W2B(101) covered by Re(0001); ML-r²SCAN+rVV10 (remark: this method failed a lab check); work of separation (WoS): 5.54 J m⁻²
V-terminated V3Si(001) covered by Li(110); ML-r²SCAN+rVV10 (remark: this method failed a lab check); work of separation (WoS): 2.07 J m⁻²
SnO2(101) covered by V(110); ML-r²SCAN+rVV10 (remark: this method failed a lab check); work of separation (WoS): 4.85 J m⁻²
YTaO4(010) covered by Li(110); ML-r²SCAN+rVV10 (remark: this method failed a lab check); work of separation (WoS): 0.91 J m⁻²
CuPd(110) on Ta-ended TaB2(0001) (aluminium diboride structure); ML-r²SCAN+rVV10 (remark: this method failed a lab check); work of separation (WoS): 4.91 J m⁻²
Rh(111) on NbC(110) (rock salt structure); ML-r²SCAN+rVV10 (remark: this method failed a lab check); work of separation (WoS): 4.91 J m⁻²
IrO2(110) covered by CuAu(101); ML-r²SCAN+rVV10 (remark: this method failed a lab check); work of separation (WoS): 1.96 J m⁻²
ε-TaN-structured TaN(10−11) covered by NiAl(110); ML-r²SCAN+rVV10 (remark: this method failed a lab check); work of separation (WoS): 2.79 J m⁻²
CoSi(110) covered by Rh(001); ML-r²SCAN+rVV10 (remark: this method failed a lab check); work of separation (WoS): 4.61 J m⁻²
Ta-terminated tungsten carbide-structured TaN(10−12) covered by Fe(110); ML-r²SCAN+rVV10 (remark: this method failed a lab check); work of separation (WoS): 4.27 J m⁻²
BaF2(111) covered by Na(110); ML-r²SCAN+rVV10 (remark: this method failed a lab check); work of separation (WoS): 0.28 J m⁻²
V(110) on LiYF4(101) (scheelite structure); ML-r²SCAN+rVV10 (remark: this method failed a lab check); work of separation (WoS): 0.77 J m⁻²